Learned estimates of DFT results for possibly hypothetical materials.

compound; space group; theory; photovoltaic efficiency limit of a 0.5 μm film from direct optical transitions [%]
RbTl2GeBr7; #12; ML-r2SCAN shifted to the HSE06 gap + SOC; 18.8
CaGeO2(O2); #14; ML-r2SCAN+rVV10 shifted to the HSE06 gap; 0.1
BiSc3Ti5O16; #12; ML-r2SCAN shifted to the HSE06 gap; 0.1
MoAgAsS; #186; ML-r2SCAN+rVV10 shifted to the HSE06 gap; 10.6
Ba2CaUO6; #14; ML-r2SCAN shifted to the HSE06 gap; 0.0
BaTaAs2O8; #14; ML-r2SCAN+U shifted to the HSE06 gap; 0.5
C9H9NO5Se; #14; ML-r2SCAN+rVV10 shifted to the HSE06 gap; 1.5
CsNaAgI3; Ama2; ML-r2SCAN+rVV10 shifted to the HSE06 gap; 0.5
Na4US5; #87; ML-r2SCAN shifted to the HSE06 gap; 19.0
K3AgIrO4; #15; ML-r2SCAN shifted to the HSE06 gap; 9.4
P12H12Fe2O8; #14; ML-r2SCAN+rVV10 shifted to the HSE06 gap; 0.4
Tl6InAuSe17; #58; ML-r2SCAN+rVV10 shifted to the HSE06 gap; 22.0